# ML estimates for known or invented materials (not first-principles results)

## monoclinic RhGaO3(001) surface (space group C2/m)
ML-r²SCAN results
OOH adsorption energy using the regularized-restored SCAN (r²SCAN) functional: 3.39 eV